Crystal & Space group & System & Functional & Specific surface energy [J m-2] \\
\hline
GaTa4B6 (10-14) & No. 187 & - & ML-r²SCAN & 2.32 \\
Mo3Pd25In4 & P4mm & (210) surface & ML-r²SCAN & 1.73 \\
Rh2ZrP & I4/mmm & (213) surface & ML-r²SCAN & 1.53 \\
Mo2Li3N5 (101) & No. 80 & - & ML-r²SCAN & 0.90 \\